Estimated by a model fitted to DFT

- Ba(110) on W5Si3(101) (W5Si3 structure): ML-r2SCAN+rVV10 (remark: this method has passed no lab check, and failed one on pairs that react) interface separation energy 2.11 J/m²
- Ni₃Si (111) on InF₃ (0001): ML-r2SCAN+rVV10 (remark: this method failed a lab check: work of separation) work of separation per unit area 0.9 J/m²
- P4/mmm CoPt(101) on Pnma TaVO5(010): ML-r2SCAN+rVV10 (remark: this method failed a lab check: work of separation) work of separation per unit area 0.87 J/m²
- Li₃TaO₄ (001) on Cu₂ZnSiTe₄ (001): ML-r2SCAN+rVV10 work of separation per unit area 0.68 J/m²
- P6422 TaSi2(0001) on P4/mmm CuAu(110): ML-r2SCAN+rVV10 work of separation per unit area 3.14 J/m²
- NbIr₃ (110) on Zr₂Ni (101): ML-r2SCAN+rVV10 work of separation per unit area 5.35 J/m²
- W(110) on TaB(111) (CrB structure): ML-r2SCAN+rVV10 (remark: this method has passed no lab check, and failed one on pairs that react) interface separation energy 5.32 J/m²
- CaGa₄O₇ (201̄) on Sn₂S₃ (001): ML-r2SCAN+rVV10 work of separation per unit area 0.47 J/m²
- K (110) deposited on Mo₂C (110): ML-r2SCAN+rVV10 (remark: this method has passed no lab check, and failed one on pairs that react) interface separation energy 1.06 J/m²
- Rb₂PtS₂ (001) on Ca₂Si (100): ML-r2SCAN+rVV10 work of separation per unit area 0.73 J/m²
- Fd-3m LuIr2(110) on P4/mmm MnPd(110): ML-r2SCAN+rVV10 work of separation per unit area 3.83 J/m²
- SrSnO₃ (001) on YScO₃ (001): ML-r2SCAN+rVV10 work of separation per unit area 3.31 J/m²